formula	theory	remark	n-type barrier height [eV]
monolayer WSi2N4/Cu(111)	ML-r2SCAN+rVV10 with HSE06 band edges	this method failed a lab check	1.23
monolayer MoSi2N4 on V(100)	ML-r2SCAN+rVV10 with HSE06 band edges	this method failed a lab check	0.03
monolayer phosphorene/Bi(01-12)	ML-r2SCAN+rVV10 with HSE06 band edges	this method failed a lab check	0.48
monolayer MoTe2 on ZrSiTe	ML-r2SCAN+rVV10 with HSE06 band edges	this method failed a lab check	1.17
monolayer ZrS2/PtTe	ML-r2SCAN+rVV10 with HSE06 band edges	this method failed a lab check	0.29
monolayer MoSe2/Zn(10-10)	ML-r2SCAN+rVV10 with HSE06 band edges	this method failed a lab check	0.71
monolayer WSSe (Se side down)/Pd(100)	ML-r2SCAN+rVV10 with HSE06 band edges	this method failed a lab check	1.25
monolayer BiOCl/TaSe2	ML-r2SCAN+rVV10 with HSE06 band edges	this method failed a lab check	0.93
monolayer Bi2Te3/ZrSiTe	ML-r2SCAN+rVV10 with HSE06 band edges	this method failed a lab check	-0.11
monolayer BiOI/In(101)	ML-r2SCAN+rVV10 with HSE06 band edges	this method failed a lab check	-0.44
monolayer BiOBr/Ti2CCl2	ML-r2SCAN+rVV10 with HSE06 band edges	this method failed a lab check	-0.09
monolayer GaSe/TiN(110)	ML-r2SCAN+rVV10 with HSE06 band edges	this method failed a lab check	0.90